Li2Mo2O7 (space group P-1), (13-2) surface by ML-r2SCAN+rVV10 → E_surf 0.47 J m⁻²
LaGe6 (space group P4/nbm, #125), (2 1 2) surface plane by ML-r²SCAN → E_surf 0.63 J m⁻²